A fitted model's guesses (not simulated directly)

| formula | method | remark | n-type SBH [eV] |
|---|---|---|---|
| monolayer arsenene on Td-WTe2 | ML-r²SCAN+rVV10 with HSE06 band edges | this method failed a lab check | 1.18 |